Estimates from a network trained on simulations (not calculations).

formula	symmetry	case	functional	remark	result
K2CaP2Re6·8H2O (11-1)	C2/c	from the bulk band edges	ML-r2SCAN+rVV10	-	VBM depth below vacuum 4.5 eV
Ag3CrF6	R-3c	-	ML-r2SCAN	-	electron effective mass 0.6 m₀
C7HfMg3PbW6	P3m1	-	ML-r2SCAN	-	G 96 GPa
P-3m1 Mg3Nb6O11(0001)/P-3m1 SrMg2Sb2(0001) heterojunction	-	-	ML-r2SCAN+rVV10 with HSE06 band edges	-	band offset VBM(Mg3Nb6O11) − VBM(SrMg2Sb2) -0.2 eV
magnesium molybdate	C2/m	H in an interstitial position (H_i)	an ML model of the study of a defect (r2SCAN, against HSE06's band edges)	further charges may be stable	defect formation energy E_f (E_F at midgap, most favorable chemical potentials) 0.4 eV
BrCa6I2N3	P-3m1	-	ML-r2SCAN	-	electronic part of the relative permittivity at the r²SCAN level 4.9
amorphous Ti53Al47 oxide	-	-	ML-r2SCAN+rVV10	a learned potential made the glass	formation energy E_f -3.3 eV atom⁻¹
Cu5Ga2Ge3Rh5Sb5	P-43m	-	ML-r2SCAN	-	E_form -0.2 eV atom⁻¹
hafnium silicate with a crystalline tantalum nitride overlayer, interfacial oxygen 7 nm⁻²	-	-	ML-r2SCAN	a learned potential made the glass	unrelaxed work of adhesion 2.4 J/m^2
CLaMo2P2	P4/mmm	-	ML-r2SCAN	-	G 86 GPa
Al2CaO6Si	P-1	-	ML-r2SCAN	-	total (electronic + ionic) dielectric constant 9
Ba4Cd3Na	P4/mmm	-	ML-r2SCAN	-	estimated band gap 0.0 eV